Calculated results with some random noise added

| formula | symmetry | case | method | remark | result |
|---|---|---|---|---|---|
| 4H-SiC | - | As on Si's site next to a vacancy of C | approximate HSE06 | - | complex binding energy, As_Si(+1) + v_C(-2) → As_Si–v_C(-1) 2.63 eV |
| monoclinic HfO2 | P21/c | first-neighbour pair formed by the In_Hf substitutional defect and N substituting for O | approximate HSE06 | - | complex binding energy with E_F at the conduction band's bottom -0.38 eV |
| alpha-Al2O3 | R-3c | C in place of one Al atom next to a Zn atom occupying an Al site | approximate HSE06 | C_Al–Zn_Al(-3) has rearranged away from the named sites; the host may rearrange around C_Al–Zn_Al(-3); the host may rearrange around C_Al(-2) | binding energy (positive if they attract) (C_Al(-2) + Zn_Al(-1) → C_Al–Zn_Al(-3)) -0.28 eV |